{"compound": "1L-phosphorene on an In(001) electrode", "method": "ML-r2SCAN+rVV10 with HSE06 band edges", "remark": "this method failed a lab check", "Schottky barrier to the conduction band [eV]": 0.3}
{"compound": "1L-ZrS2 on a TiN(100) electrode", "method": "ML-r2SCAN+rVV10 with HSE06 band edges", "remark": "this method failed a lab check", "Schottky barrier to the conduction band [eV]": 0.3}
{"compound": "1L-SnS on an Al(100) electrode", "method": "ML-r2SCAN+rVV10 with HSE06 band edges", "remark": "this method failed a lab check", "Schottky barrier to the conduction band [eV]": 0.9}
{"compound": "1L-GeS on a Pt(100) electrode", "method": "ML-r2SCAN+rVV10 with HSE06 band edges", "remark": "this method failed a lab check", "Schottky barrier to the conduction band [eV]": 1.0}
{"compound": "1L-PtSe2 on an Au(100) electrode", "method": "ML-r2SCAN+rVV10 with HSE06 band edges", "remark": "this method failed a lab check", "Schottky barrier to the conduction band [eV]": 0.9}
{"compound": "monolayer SnS on VS2", "method": "ML-r2SCAN+rVV10 with HSE06 band edges", "remark": "this method failed a lab check", "Schottky barrier to the conduction band [eV]": 1.8}
{"compound": "1L-SnS on a HfSiS electrode", "method": "ML-r2SCAN+rVV10 with HSE06 band edges", "remark": "this method failed a lab check", "Schottky barrier to the conduction band [eV]": 1.6}
{"compound": "1L-GaS on a Bi(0001) electrode", "method": "ML-r2SCAN+rVV10 with HSE06 band edges", "remark": "this method failed a lab check", "Schottky barrier to the conduction band [eV]": 0.5}
{"compound": "1L-PtTe2 on a RuAl(110) electrode", "method": "ML-r2SCAN+rVV10 with HSE06 band edges", "remark": "this method failed a lab check", "Schottky barrier to the conduction band [eV]": 1.0}
{"compound": "monolayer HfS2 on RuAl(110)", "method": "ML-r2SCAN+rVV10 with HSE06 band edges", "remark": "this method failed a lab check", "Schottky barrier to the conduction band [eV]": 0.5}
{"compound": "1L-MoSi2N4 on a Nb2CS2 electrode", "method": "ML-r2SCAN+rVV10 with HSE06 band edges", "remark": "this method failed a lab check", "Schottky barrier to the conduction band [eV]": 1.9}
{"compound": "1L-PdS2 on a Sn(101) electrode", "method": "ML-r2SCAN+rVV10 with HSE06 band edges", "remark": "this method failed a lab check", "Schottky barrier to the conduction band [eV]": 0.5}